Machine-learning estimates, not calculations

| crystal | theory | remark | W_sep [J/m²] |
|---|---|---|---|
| Nb3Sn(100)/TmTl(100) | surrogate r2SCAN+rVV10 | - | 3.07 |
| Fm-3m Cu(111) on R-3c AlF3(01-12) | surrogate r2SCAN+rVV10 | this method failed a lab check: work of separation | 0.36 |